amorphous Sn59Zn20Zr13In8 oxide; ML-r²SCAN+rVV10 (remark: a learned potential made the glass); formation energy per atom (E_form): -1.99 eV atom⁻¹
amorphous Sn55As45 oxide; ML-r²SCAN+rVV10 (remark: a learned potential made the glass); formation energy per atom (E_form): -1.65 eV atom⁻¹
melt-quenched amorphous Ti–Y–O–N (36.2 at.% Ti, 4 at.% Y, 22.1 at.% O and 37.6 at.% N); ML-r²SCAN+rVV10 (remark: a learned potential made the glass); formation energy per atom (E_form): -2.21 eV atom⁻¹
amorphous La76Al16Nb8 oxynitride with 48% N; ML-r²SCAN+rVV10 (remark: a learned potential made the glass); formation energy per atom (E_form): -2.52 eV atom⁻¹
a-CoFeAlB (atomic ratio Co:Fe:Al:B = 40:31:9:20); ML-DFT (r2SCAN) (remark: a learned potential made the glass); formation energy per atom (E_form): -0.04 eV atom⁻¹
melt-quenched amorphous Zn–La–Mg–O (39.2 at.% Zn, 6.3 at.% La, 2.9 at.% Mg and 51.6 at.% O); ML-r²SCAN+rVV10 (remark: a learned potential made the glass); formation energy per atom (E_form): -1.94 eV atom⁻¹
melt-quenched amorphous Hf–Si–O–N (20.9 at.% Hf, 17.1 at.% Si, 33.4 at.% O and 28.5 at.% N); ML-r²SCAN+rVV10 (remark: a learned potential made the glass); formation energy per atom (E_form): -2.42 eV atom⁻¹
melt-quenched amorphous Si–Sc–Ba–B–O (22.9 at.% Si, 5.8 at.% Sc, 4.4 at.% Ba, 3.3 at.% B and 63.7 at.% O); ML-r²SCAN+rVV10 (remark: a learned potential made the glass); formation energy per atom (E_form): -3.11 eV atom⁻¹
melt-quenched amorphous GeAsSb (atomic ratio Ge:As:Sb = 47:20:33); ML-r²SCAN+rVV10 (remark: a learned potential made the glass); formation energy per atom (E_form): 0.15 eV atom⁻¹
melt-quenched amorphous Pb–Ba–O (35.5 at.% Pb, 14.5 at.% Ba and 50 at.% O); ML-r²SCAN+rVV10 (remark: a learned potential made the glass); formation energy per atom (E_form): -1.64 eV atom⁻¹
amorphous Ti54Si26Bi20 oxide; ML-r²SCAN+rVV10 (remark: a learned potential made the glass); formation energy per atom (E_form): -2.88 eV atom⁻¹
a-CoTaAl (atomic ratio Co:Ta:Al = 82:12:6); ML-DFT (r2SCAN) (remark: a learned potential made the glass); formation energy per atom (E_form): 0.04 eV atom⁻¹